- GeS2 (I-42d), (110) surface: ML-r2SCAN meta-GGA estimated surface band gap 2.3 eV
- La2GaNbO7 (Imma): ML-r2SCAN meta-GGA largest phonon DOS gap 29 1/cm
- Sn2AlAu3 (I4/mmm): ML-r2SCAN meta-GGA LSPR quality factor −ε′/ε″ (λ = 633 nm) 1.3
- BeGaAgGeTe4 (Pc): ML-HSE06+D3 estimated minimum direct band gap 1.5 eV